Machine-learning estimates, not calculations

Pnma cobalt monoboride (210) on top of I4₁md niobium arsenide (001) | ML-r2SCAN+rVV10 | work of separation (WoS) 4.6 J/m²
P4/nmm zirconium silicon sulfide (001) on top of Pm3̄m Sr₃SnO (110) | ML-r2SCAN+rVV10 | work of separation (WoS) 0.87 J/m²
P3̄m1 SrMg₂Sb₂ (0001) on top of Fm3̄m calcium oxide (100) | ML-r2SCAN+rVV10 | work of separation (WoS) 0.79 J/m²
P2₁/c molybdenum dioxide (101̄) on top of Fd3̄m cobalt(II,III) oxide (111) | ML-r2SCAN+rVV10 (remark: this method failed a lab check: work of separation) | work of separation (WoS) 1.26 J/m²